According to ML-r2SCAN with HSE06 band edges, Yb on diamond(111) (remark: this method failed a lab check) has a Schottky barrier Φn of 4.05 eV.

At the ML-r2SCAN with HSE06 band edges level, the V₂C/3C-SiC(110) contact (remark: this method failed a lab check) shows a Schottky barrier Φn of 0.47 eV.

At the ML-r2SCAN with HSE06 band edges level, the Ti₃Au/6H-SiC(0001) contact (remark: this method failed a lab check) shows a Schottky barrier Φn of 0.76 eV.

According to ML-r2SCAN with HSE06 band edges, ErPt2 on GaN(0001) (remark: this method failed a lab check; 4f levels left out) has a Schottky barrier Φn of 1.38 eV.

According to ML-r2SCAN with HSE06 band edges, TiCu on Si(110), with segregated Mo (remark: this method failed a lab check) has a Schottky barrier Φn of 0.36 eV.

According to ML-r2SCAN with HSE06 band edges, the NbO/Ga₂AsP(001) contact (remark: this method failed a lab check) has a Schottky barrier Φn of 1.13 eV.

At the ML-r2SCAN with HSE06 band edges level, the Pt₇Cu/β-Ga₂O₃(001) contact (remark: this method failed a lab check) shows a Schottky barrier Φn of 1.47 eV.

According to ML-r2SCAN with HSE06 band edges, Ti5Si3 on β-Ga2O3(-201) (remark: this method failed a lab check) has a Schottky barrier Φn of -0.23 eV.

At the ML-r2SCAN with HSE06 band edges level, the NbS/c-BN(001) contact (remark: this method failed a lab check) shows a Schottky barrier Φn of 3.47 eV.

According to ML-r2SCAN with HSE06 band edges, the Nb₃Sb/AlGaN₂(0001) contact (remark: this method failed a lab check) has a Schottky barrier Φn of 1.42 eV.

At the ML-r2SCAN with HSE06 band edges level, the HfW₂/InP(100) contact (remark: this method failed a lab check) shows a Schottky barrier Φn of 0.31 eV.

At the ML-r2SCAN with HSE06 band edges level, the Hf/O-terminated diamond(100) contact (remark: this method failed a lab check) shows a Schottky barrier Φn of 3.00 eV.

At the ML-r2SCAN with HSE06 band edges level, the NbAl₃/H-terminated diamond(100) contact (remark: this method failed a lab check) shows a Schottky barrier Φn of 4.85 eV.

At the ML-r2SCAN with HSE06 band edges level, ZrVSi on diamond(110) (remark: this method failed a lab check) shows a Schottky barrier Φn of 4.30 eV.

At the ML-r2SCAN with HSE06 band edges level, the YGa₂/ZnO(0001) contact (remark: this method failed a lab check) shows a Schottky barrier Φn of -0.83 eV.

According to ML-r2SCAN with HSE06 band edges, the Nb₃Ge/AlGaN₂(0001) contact (remark: this method failed a lab check) has a Schottky barrier Φn of 1.28 eV.

According to ML-r2SCAN with HSE06 band edges, the Zr₂Ag/4H-SiC(0001) contact (remark: this method failed a lab check) has a Schottky barrier Φn of 1.27 eV.

According to ML-r2SCAN with HSE06 band edges, the ZrNi₂Si₂/ZnO(0001) contact (remark: this method failed a lab check) has a Schottky barrier Φn of -0.96 eV.

At the ML-r2SCAN with HSE06 band edges level, the PtGe₂/AlGaSb₂(110) contact (remark: this method failed a lab check) shows a Schottky barrier Φn of 0.54 eV.

According to ML-r2SCAN with HSE06 band edges, the Zr₃Cu₄Si₂/AlGaAs₂(001) contact (remark: this method failed a lab check) has a Schottky barrier Φn of 0.81 eV.

At the ML-r2SCAN with HSE06 band edges level, the ZrZn₂/CdZnTe₂(110) contact (remark: this method failed a lab check) shows a Schottky barrier Φn of 0.48 eV.

At the ML-r2SCAN with HSE06 band edges level, the Ni₂In/N-terminated diamond(100) contact (remark: this method failed a lab check) shows a Schottky barrier Φn of 3.28 eV.

At the ML-r2SCAN with HSE06 band edges level, the TiCu/diamond(100) contact (remark: this method failed a lab check) shows a Schottky barrier Φn of 3.82 eV.

According to ML-r2SCAN with HSE06 band edges, the Ni₅Ga₃/β-Ga₂O₃(100) contact (remark: this method failed a lab check) has a Schottky barrier Φn of 0.44 eV.